Estimates, from a fitted model

For each compound: ML-estimated E_g^dir [eV]; ML-estimated mean atomic volume [Å³]
HgRb<sub>2</sub>Sn<sub>3</sub>Te<sub>8</sub>: 1.18 37.6
YInS3: 2.73 23.7
As<sub>2</sub>S<sub>3</sub>SeTl<sub>2</sub>: 1.73 26.0
AgIn<sub>0.9</sub>Sn<sub>0.1</sub>O<sub>2</sub>: 2.84 14.42
Cu<sub>2</sub>Ga<sub>2</sub>Se<sub>3</sub>Te: 1.40 23.0
Er<sub>4</sub>Mn<sub>6</sub>S<sub>21</sub>Y<sub>6</sub>: 2.24 22.9
Mo0.97W0.03O2: 1.57 11.01
HLiNNa<sub>3</sub>: 2.71 15.35
V1.7P0.3O5: 2.49 12.71